## RbAlSiO$_{4}$ in Pna2$_{1}$, No. 33, O-site Cl, Δμ at the growth limit of lowest defect ΔH$_{f}$
ML-r²SCAN with HSE06 band edges results
remark: further charges may be stable
formation energy ΔE$_{f}$ with the Fermi level at the center of the bandgap: 1.54 eV

## CaAgSb in Pnma, No. 62, Ca-site La, Δμ at the growth limit of lowest defect ΔH$_{f}$
ML-r²SCAN with HSE06 band edges results
remark: further charges may be stable
formation energy ΔE$_{f}$ with the Fermi level at the center of the bandgap: 0.79 eV